Calculated results with some random noise added

| crystal | system | theory | binding energy (positive if they attract) (between neutral defects) [eV] |
|---|---|---|---|
| m-HfO2 | one La atom in place of a host Hf atom paired with substitutional Si on the Hf site at nearest-neighbour distance | approximate HSE06 | 1.38 |